compound  method  remark  electron barrier [eV]
monolayer MoS₂/Cu₃Au(111)  ML-r²SCAN+rVV10 with HSE06 band edges  this method failed a lab check  0.5
monolayer Sb₂Te₃/1T-TaSe₂  ML-r²SCAN+rVV10 with HSE06 band edges  this method failed a lab check  0.4
monolayer InSe/Cd(101̄0)  ML-r²SCAN+rVV10 with HSE06 band edges  this method failed a lab check  0.1
monolayer MoSSe (S side down)/ZrSiSe  ML-r²SCAN+rVV10 with HSE06 band edges  this method failed a lab check  0.6
monolayer phosphorene/Fe(110)  ML-r²SCAN+rVV10 with HSE06 band edges  this method failed a lab check  0.6
monolayer GaS/HfTe₂  ML-r²SCAN+rVV10 with HSE06 band edges  this method failed a lab check  1.3
monolayer SnSe on graphite  ML-r²SCAN+rVV10 with HSE06 band edges  this method failed a lab check  1.3
monolayer phosphorene/Ti₂CCl₂  ML-r²SCAN+rVV10 with HSE06 band edges  this method failed a lab check  0.8
monolayer BiOBr/AuIn₂(111)  ML-r²SCAN+rVV10 with HSE06 band edges  this method failed a lab check  -0.4
monolayer WSe₂/ZrC(100)  ML-r²SCAN+rVV10 with HSE06 band edges  this method failed a lab check  0.5
monolayer WSi₂N₄/Zn(0001)  ML-r²SCAN+rVV10 with HSE06 band edges  this method failed a lab check  1.0
monolayer WSi2N4 on 1T-TaS2  ML-r²SCAN+rVV10 with HSE06 band edges  this method failed a lab check  2.2
monolayer BiOCl on graphite  ML-r²SCAN+rVV10 with HSE06 band edges  this method failed a lab check  0.0
monolayer MoS₂/graphite  ML-r²SCAN+rVV10 with HSE06 band edges  this method failed a lab check  0.4
monolayer PtSe2 on PtTe  ML-r²SCAN+rVV10 with HSE06 band edges  this method failed a lab check  0.8
monolayer SnSe₂/Cd(101̄0)  ML-r²SCAN+rVV10 with HSE06 band edges  this method failed a lab check  0.0
monolayer ZrS₂/Bi(011̄2)  ML-r²SCAN+rVV10 with HSE06 band edges  this method failed a lab check  0.3
monolayer SnS/Zn(0001)  ML-r²SCAN+rVV10 with HSE06 band edges  this method failed a lab check  0.9
monolayer SnSe/TaS₂  ML-r²SCAN+rVV10 with HSE06 band edges  this method failed a lab check  1.6
monolayer PdS₂/IrO₂(110)  ML-r²SCAN+rVV10 with HSE06 band edges  this method failed a lab check  1.1
monolayer PbI₂/PtTe₂  ML-r²SCAN+rVV10 with HSE06 band edges  this method failed a lab check  0.1
monolayer WSi2N4 on TiN(100)  ML-r²SCAN+rVV10 with HSE06 band edges  this method failed a lab check  0.1
monolayer WSi2N4 on Ti3C2Cl2  ML-r²SCAN+rVV10 with HSE06 band edges  this method failed a lab check  1.9
monolayer PtSe2 on Au(100)  ML-r²SCAN+rVV10 with HSE06 band edges  this method failed a lab check  0.9
monolayer PtS₂/NbC(100)  ML-r²SCAN+rVV10 with HSE06 band edges  this method failed a lab check  0.7
monolayer MoSi2N4 on As(01-12)  ML-r²SCAN+rVV10 with HSE06 band edges  this method failed a lab check  0.8
monolayer InSe on As(0001)  ML-r²SCAN+rVV10 with HSE06 band edges  this method failed a lab check  0.5
monolayer ZrS2 on TiC(100)  ML-r²SCAN+rVV10 with HSE06 band edges  this method failed a lab check  0.3
monolayer BiOCl on Pt(100)  ML-r²SCAN+rVV10 with HSE06 band edges  this method failed a lab check  0.2
monolayer MoSi₂N₄/TiC(100)  ML-r²SCAN+rVV10 with HSE06 band edges  this method failed a lab check  0.8
monolayer MoSSe (S side down) on Ti(10-11)  ML-r²SCAN+rVV10 with HSE06 band edges  this method failed a lab check  1.0
monolayer SnS₂/Ga(010)  ML-r²SCAN+rVV10 with HSE06 band edges  this method failed a lab check  0.8